Approximate values: calculated results with some random noise added.

Approximate DFT (r2SCAN) puts the interface segregation energy with respect to a bulk-like site in GaAs for Cu as an interstitial at the interface of In0.5Ga0.5P on GaAs(001) (0.78×10¹⁴ per cm²) at about -0.25 eV.
What does approximate DFT (r2SCAN) give for the E_seg (from bulk Si) of Sn_Ge or Sn_Si at the interface between Si and the Si0.75Ge0.25(001) substrate (incorporated dose: 1.66x10^14 at/cm2) (remark: the alloy is an ordered stand-in)? 0.01 eV.
For Na as an interstitial at the interface of GaP on Si(001) (1.69×10¹⁴ per cm²), the approximate hybrid DFT (HSE06) interface segregation energy with respect to a bulk-like site in GaP is about -0.3 eV.
Note on O_i at the Ge/Si0.25Ge0.75(001) heterointerface (incorporated dose: 0.79x10^14 at/cm2) (remark: the alloy is an ordered stand-in): interface segregation energy with respect to a bulk-like site in Si0.25Ge0.75 with approximate DFT (r2SCAN) is 0.0 eV.
Evaluating the interface segregation energy with respect to a bulk-like site in AlAs for N incorporated on the As sublattice at the AlAs-on-GaAs(001) interface (incorporated dose: 1.56x10^14 at/cm2) with approximate hybrid DFT (HSE06) gives about -0.03 eV.
Within approximate hybrid DFT (HSE06), the interface segregation energy with respect to a bulk-like site in GaN for B in place of Al or Ga at the interface of Al0.25Ga0.75N on GaN(0001) (2.85×10¹⁴ per cm²) comes to about -0.09 eV.
